Estimated by a model fitted to DFT

According to ML-estimated r²SCAN, Ta hopping between interstitial positions in silicon (Si) (charge state -1) has a migration barrier of 2.32 eV.
According to ML-estimated HSE06, the ($\mathrm{C_{Ca}}$ + $\mathrm{Na_{Ca}}$) complex in cubic calcium fluoride has an E$_{b}$ ($\mathrm{C_{Ca}}$[2+] + $\mathrm{Na_{Ca}}$[+] -> ($\mathrm{C_{Ca}}$–$\mathrm{Na_{Ca}}$)[3+], > 0 is attractive) of 0.62 eV.
According to estimated HSE06, the ($\mathrm{C_{O}}$ + $\mathrm{Cu_{i}}$) complex in alpha-alumina (R$\bar{3}$c, No. 167) (remark: shallow levels aren't counted) has a (3−/−) CTL below the CBM of 0.04 eV.
According to surrogate HSE06, diffusion of the $\mathrm{C_{O}}$-$\mathrm{V_{O}}$ complex in polar orthorhombic hafnium oxide (charge state +2) has a migration barrier of 1.53 eV.
According to ML-predicted HSE06, the ($\mathrm{Ga_{Zr}}$ + $\mathrm{In_{Hf}}$) complex in ordered Hf$_{0.5}$Zr$_{0.5}$O$_{2}$ (Pc, No. 7) (ordered alloy) (remark: shallow levels aren't counted) has a (4−/2−) CTL above the VBM of 5.46 eV.
According to ML-predicted HSE06, the ($\mathrm{Nb_{Ga}}$ + $\mathrm{Ga_{i}}$) complex in gallium nitride (GaN) (remark: shallow levels aren't counted) has a (3+/5+) CTL below the CBM of 2.45 eV.
At the ML-estimated HSE06 level, I hopping between interstitial positions in tetragonal zirconia (charge state +1) shows a migration barrier of 1.15 eV.
At the ML-HSE06 level, the ($\mathrm{Na_{Si}}$ + $\mathrm{V_{N}}$) complex in β-silicon nitride (P6$_{3}$/m, No. 176) shows an E$_{b}$ (neutral defects, > 0 is attractive) of 5.66 eV.